Properties predicted by machine learning for possibly hypothetical materials (not simulated directly).

| Compound | Space group | System | Method | Result |
|---|---|---|---|---|
| hexagonal Ba1 O4 Pd2 Te4 | P-6m2, No. 187 | - | ML-r2SCAN | formation energy with spin-orbit coupling -0.99 eV/atom |
| monoclinic Mo6 Sn1 Te6 | C2/m, No. 12 | - | ML-r2SCAN+rVV10 | reflectance (550 nm) 47.1 % |
| rhombohedral Mn5 S6 Te11 V4 Y12 | R3m, No. 160 | - | ML-r2SCAN | states at Fermi level with spin-orbit coupling 0.217 per eV per atom |
| Ac2Pd2O7 | Fd-3m | at 300 K | ML-r2SCAN | lattice thermal conductivity in 100 nm grains 3.81 W/(m K) |
| cubic ScAl<sub>3</sub> (111)/hexagonal NiSb (0001) junction, coincidence cell 4 | - | - | ML-r2SCAN+rVV10 | contact potential -0.22 eV |
| PdNbB4 | P6/mmm | - | ML-r2SCAN+rVV10 | density 7.26 g/cm³ |
| hexagonal Cs1 Se2 Tb1 | P6<sub>3</sub>/mmc, No. 194 | - | ML-r2SCAN | density 5.71 g/cm³ |
| orthorhombic P1 Sn6 Ta3 Zr1 | Pbam, No. 55 | - | ML-r2SCAN | longitudinal sound speed 4.58 km/s |
| monoclinic Ho1 Li1 O8 W2 | P2/c, No. 13 | - | ML-r2SCAN | electronic polarisability 17.1 Å³ per formula unit |
| BaMn7Si22Ru28Rh2 | P312 | - | ML-r2SCAN | elastic constant (C12) 141 GPa |
| monoclinic Bi1 Cu2 S4 Sb1 | Cm, No. 8 | - | ML-r2SCAN+rVV10 and r2SCAN | largest thickness coupling k2 11.51 % |
| TlCdInCl6 | P312 | - | ML-r2SCAN+rVV10 shifted to the HSE06 gap | Abbe number 26.1 |
| rhombohedral Hf3 Li3 Na1 Rb2 S9 | R3m, No. 160 | - | ML-r2SCAN+rVV10 | density 4.44 g/cm³ |
| orthorhombic Ge2 Ir1 Rh1 Y2 | Pmc2<sub>1</sub>, No. 26 | - | ML-r2SCAN | permittivity at 633 nm (ε1) 6.1 |
| monoclinic F7 Rb1 Sr1 Zr1 | Pm, No. 6 | - | ML-r2SCAN + spin-orbit coupling | conduction spin splitting 0.2 meV |
| monoclinic K1 La1 Si1 Te4 | P2<sub>1</sub>, No. 4 | T = 300 K | ML-r2SCAN+rVV10 | median lifetime (heat carriers) 8.1 ps |
| rhombohedral Ir1 Rh3 Zr2 | R-3m, No. 166 | - | ML-r2SCAN | spin polarisation at Fermi level 5 % |
| orthorhombic Ag1 F6 Fe1 Fr2 | Immm, No. 71 | - | ML-r2SCAN+U | largest spin moment within a sphere 4.15 μB |
| monoclinic Bi1 Ni1 Ti3 | P2<sub>1</sub>/m, No. 11 | - | ML-r2SCAN | Debye temperature of the mean phonon frequency 327 K |
| Ba8Fe2Ru2O13 | C2/m | - | ML-r2SCAN+U | distance to the next valence band of its spin 0.015 eV |
| trigonal Mo2 Te1 Ti6 | P-3m1, No. 164 | - | ML-r2SCAN | spin polarisation of current 8 % |
| MgMnAl3O | Fddd | - | ML-r2SCAN | spin polarisation at Fermi level -4 % |
| monoclinic Ag3 Ba3 Zn1 | C2/m, No. 12 | - | ML-r2SCAN | states at the Fermi level 0.671 per eV per atom |
| hexagonal B1 Ho3 O9 Te1 | P6<sub>3</sub>, No. 173 | - | ML-r2SCAN | zero point energy 78 meV/atom |
| hexagonal Cu1 La3 S7 Sn1 | P6<sub>3</sub>, No. 173 | - | ML-HSE06 | estimated band gap with spin-orbit coupling 2.83 eV |
| orthorhombic Al3 Co1 La1 O7 | Cmme, No. 67 | - | ML-r2SCAN+U | highest longitudinal phonon frequency at gamma 928 cm-1 |
| fluorite-type HgF<sub>2</sub> (110) grown on trigonal SiO<sub>2</sub> (10-10) | - | - | ML-r2SCAN+rVV10 with HSE06 band edges | conduction offset (film less substrate) -5.06 eV |
| tetragonal Pd1 Se1 Sr1 | I4<sub>1</sub>md, No. 109 | - | ML-r2SCAN | interband ε2 (1.5 eV) 6.8 |
| monoclinic Cu1 Hf2 Ir2 Rh1 | P2<sub>1</sub>, No. 4 | - | ML-r2SCAN | absorption of a small sphere in water (400 to 700 nm) 10.7 μm²/μm³ |
| orthorhombic Ga1 S5 Sr2 Y1 | Cmc2<sub>1</sub>, No. 36 | - | ML-r2SCAN+rVV10 | elastic constant (C11) 117 GPa |
| trigonal Ca1 Cl9 Mn2 Rb3 | P-3m1, No. 164 | - | ML-r2SCAN+U+rVV10 | distance to the next valence band of its spin 0.003 eV |
| tetragonal Co4 Si3 | I4/mmm, No. 139 | - | ML-r2SCAN | elastic constant (C66) 123.8 GPa |